Compound & Functional & Band offset VBM(film) − VBM(substrate) [eV] \\
\hline
monoclinic TiS3(001) on top of cubic SnTe(100) & ML-r2SCAN+rVV10 with HSE06 band edges & -1.13 \\
I41/a BaWO4(001) on F-43m InSb(100) & ML-r2SCAN+rVV10 with HSE06 band edges & -4.58 \\
tetragonal ZrSiO4(100) on top of rhombohedral Ba3V2O8(01-12), coincidence cell 2 & ML-r2SCAN+rVV10 with HSE06 band edges & -0.51 \\
monoclinic AlGa3N4(010) [wurtzite (11-20)] on top of cubic PbTiO3(110) & ML-r2SCAN+rVV10 with HSE06 band edges & 0.59 \\
cubic BaF2(111) on top of tetragonal RbAgO(110) & ML-r2SCAN+rVV10 with HSE06 band edges & -4.12 \\
cubic PbSe(110) on top of cubic BP(110) & ML-r2SCAN+rVV10 with HSE06 band edges & 0.16 \\
tetragonal SnO2(100) on top of tetragonal Pb2ZrTiO6(100) [perovskite (110)] & ML-r2SCAN+rVV10 with HSE06 band edges & -0.91 \\
Pnma SrHfO3(010) on Pa-3 RuTe2(100) & ML-r2SCAN+rVV10 with HSE06 band edges & -1.26 \\
cubic BaS(100) on top of tetragonal LuVO4(100) & ML-r2SCAN+rVV10 with HSE06 band edges & 2.95 \\
rhombohedral Y6WO12(11-20) on top of cubic LaAlO3(100) & ML-r2SCAN+rVV10 with HSE06 band edges & 0.04 \\
cubic RbF(100) on top of cubic BAs(110) & ML-r2SCAN+rVV10 with HSE06 band edges & -1.93 \\
orthorhombic Cd2GeAs4(001) on top of orthorhombic RuGa2(010) & ML-r2SCAN+rVV10 with HSE06 band edges & -0.48 \\